# Learned estimates of DFT results for possibly hypothetical materials (not calculations)

We ran ML-HSE06 on the H_i defect in Cd4TeSe3 (R3m, No. 160) (remark: further charges may be stable) and found that its (+/0) donor level above the valence band is 0.9 eV. We ran ML-r²SCAN on a-Fe35Co31Zr26Hf8 (remark: a learned potential made the glass) and found that its dens. is 8.4 g/cc. We ran ML-r²SCAN on the neutral V_N defect in Y4GaN5 (Pca21, No. 29) (at the N-rich extreme) and found that its ΔEf is 2.0 eV. When the Ge_Si defect in Ca2Si (Pnma, No. 62) is calculated with ML-HSE06 (remark: further charges may be stable), the (+/0) donor level above the valence band is 0.0 eV. When LaAuTiRu3(0001) surface (P3m1, No. 156) is calculated with ML-RPBE, the RPBE-calculated hydrogen adsorption energy ΔE_H* is -0.4 eV. We ran ML-r²SCAN on LaCoPdP2 (P4/nmm, No. 129) and found that its shear modulus of elasticity is 73 GPa. We ran ML-r²SCAN+rVV10 with HSE06 band edges on polar orthorhombic hafnia-type HfO2(100) covered by Fe(110) and found that its n-type Schottky barrier is 1.9 eV. We ran ML-r²SCAN on Zr3Sb2N2 (R-3m, No. 166) and found that its enthalpy of formation is -1.3 eV/atom. We ran ML-HSE06 + SOC on Al0.5625Ga0.4375Sb/In0.4375Al0.5625As0.75Sb0.25 on GaSb(001) (remark: this method failed a lab check) and found that its valence-band offset (Al0.5625Ga0.4375Sb minus In0.4375Al0.5625As0.75Sb0.25) is 0.3 eV. We ran an ML model of the study of adsorption in HSE06+D4 (starting from r²SCAN's structures) on TiHf2(001) surface (C2/m, No. 12) and found that its HSE06-D4 Ead of H is -1.3 eV. We ran ML-r²SCAN with HSE06 band edges on the Cr_Zr defect in Zr3N4 (I-43d, No. 220) (remark: further charges may be stable) and found that its (+/0) donor level above the valence band is 0.3 eV. When Pd2Sb3Te (P-3m1) is calculated with ML-PBEsol + SOC, the electron-phonon resistivity at 300 K is 27 micro-ohm cm.